Output of a DFT surrogate for known or invented materials (not first-principles results):

When Fm-3m BaO(100) on Cmcm BaCu4S3(011) is calculated with ML-r2SCAN+rVV10 (remark: this method failed a lab check), the work of separation is 0.8 J/m².
We ran ML-r2SCAN+rVV10 on P63/mmc Mo2GaC(0001) on P21/c TaON(100) (remark: this method failed a lab check) and found that its work of separation is 2.9 J/m².
We ran ML-r2SCAN+rVV10 on trigonal BaMg$_2$P$_2$(10$\bar{1}$1) deposited on tetragonal BaWO$_4$(001) (remark: this method failed a lab check) and found that its work of separation is 0.7 J/m².
We ran ML-r2SCAN+rVV10 on I41/a BaMoO4(112) on P4/nmm SnO(001) (remark: this method failed a lab check) and found that its work of separation is 0.4 J/m².
We ran ML-r2SCAN+rVV10 on hexagonal BN(0001) deposited on hexagonal YCuO$_2$(11$\bar{2}$0) (remark: this method failed a lab check) and found that its work of separation is 0.4 J/m².
When trigonal Ni$_2$In$_3$(0001) deposited on rhombohedral Al$_2$O$_3$(11$\bar{2}$3) is calculated with ML-r2SCAN+rVV10 (remark: this method failed a lab check), the work of separation is 1.2 J/m².
When orthorhombic Y$_3$Ge$_5$(011) deposited on cubic SrTiO$_3$(110), lattice match 2 is calculated with ML-r2SCAN+rVV10 (remark: this method failed a lab check), the work of separation is 1.4 J/m².
When orthorhombic SrNbO$_3$(010) deposited on cubic AlP(110) is calculated with ML-r2SCAN+rVV10 (remark: this method failed a lab check), the work of separation is 1.4 J/m².
We ran ML-r2SCAN+rVV10 on C2/m NbAs2(10-1) on Fm-3m BaF2(111), fit 2 (remark: this method failed a lab check) and found that its work of separation is 0.4 J/m².
We ran ML-r2SCAN+rVV10 on L12 NbIr$_3$(110) deposited on orthorhombic ScAlO$_3$(100) (remark: this method failed a lab check) and found that its work of separation is 2.3 J/m².
We ran ML-r2SCAN+rVV10 on Fm-3m Al(110) on C2221 BaNb2O6(021) (remark: this method failed a lab check) and found that its work of separation is 0.9 J/m².
When P6322 Ni3N(0001) on Fm-3m Mg2Sn(110) is calculated with ML-r2SCAN+rVV10 (remark: this method failed a lab check), the work of separation is 2.7 J/m².
When oP$_{10}$-CrB$_4$(100) deposited on CsCl-type PrCd(100) is calculated with ML-r2SCAN+rVV10 (remark: this method failed a lab check), the work of separation is 4.0 J/m².
When hexagonal Ti$_2$AlC(0001) deposited on tetragonal Ba$_4$As$_2$O(001), lattice match 3 is calculated with ML-r2SCAN+rVV10 (remark: this method failed a lab check), the work of separation is 1.4 J/m².
We ran ML-r2SCAN+rVV10 on monoclinic XeF$_4$(10$\bar{2}$) deposited on c-BN(110) (remark: this method failed a lab check) and found that its work of separation is 2.1 J/m².
We ran ML-r2SCAN+rVV10 on antifluorite Mg$_2$Si(111) deposited on tetragonal Ga$_2$AsP(001) [zincblende (100)] (remark: this method failed a lab check) and found that its work of separation is 1.1 J/m².
We ran ML-r2SCAN+rVV10 on Fm-3m Al(111) on R-3m PdCoO2(0001) (remark: this method failed a lab check) and found that its work of separation is 5.8 J/m².
When cubic ZrB$_{12}$(110) deposited on orthorhombic NdGaO$_3$(001) is calculated with ML-r2SCAN+rVV10 (remark: this method failed a lab check), the work of separation is 2.8 J/m².
We ran ML-r2SCAN+rVV10 on P6/mmm NdGa2(0001) on R-3m Bi2Se3(0001) (remark: this method failed a lab check) and found that its work of separation is 2.4 J/m².
We ran ML-r2SCAN+rVV10 on cubic LaRh$_2$(100) deposited on orthorhombic Si$_2$CN$_4$(100) (remark: this method failed a lab check) and found that its work of separation is 2.1 J/m².
When Fm-3m ZrO2(110) on P63/mmc InGaO3(0001) is calculated with ML-r2SCAN+rVV10 (remark: this method failed a lab check), the work of separation is 1.8 J/m².
We ran ML-r2SCAN+rVV10 on brownmillerite Ba$_2$In$_2$O$_5$(100) deposited on hexagonal BN(0001) (remark: this method failed a lab check) and found that its work of separation is 0.6 J/m².
When Pm-3m CuAu3(100) on Fm-3m NiO(100) is calculated with ML-r2SCAN+rVV10 (remark: this method failed a lab check), the work of separation is 1.6 J/m².
We ran ML-r2SCAN+rVV10 on hexagonal NbN(10$\bar{1}$0) deposited on orthorhombic Al$_2$TiO$_5$(010) (remark: this method failed a lab check) and found that its work of separation is 1.0 J/m².
When P63/mmc MoS2(0001) on Fm-3m Cu(100), fit 3 is calculated with ML-r2SCAN+rVV10 (remark: this method failed a lab check), the work of separation is 1.1 J/m².
When tetragonal Co$_2$B(110) deposited on cubic CsF(110), lattice match 3 is calculated with ML-r2SCAN+rVV10 (remark: this method failed a lab check), the work of separation is 0.9 J/m².
When cubic LiCl(100) deposited on cubic ZnS(110) is calculated with ML-r2SCAN+rVV10 (remark: this method failed a lab check), the work of separation is 0.3 J/m².
We ran ML-r2SCAN+rVV10 on cubic ZrO$_2$(111) deposited on NaCl-type ThGe(100) (remark: this method failed a lab check) and found that its work of separation is 1.2 J/m².
When hexagonal Hf(10$\bar{1}$1) deposited on cubic GaN(110) is calculated with ML-r2SCAN+rVV10 (remark: this method failed a lab check), the work of separation is 3.9 J/m².
When cubic CaO(100) deposited on tetragonal CuGaS$_2$(101) is calculated with ML-r2SCAN+rVV10 (remark: this method failed a lab check), the work of separation is 0.6 J/m².
When cubic Ar(100) deposited on hexagonal Nb$_3$Te$_4$(10$\bar{1}$0) is calculated with ML-r2SCAN+rVV10 (remark: this method failed a lab check), the work of separation is 0.1 J/m².
When Fm-3m CaO(100) on P-1 Mg2V2O7(001) is calculated with ML-r2SCAN+rVV10 (remark: this method failed a lab check), the work of separation is 0.8 J/m².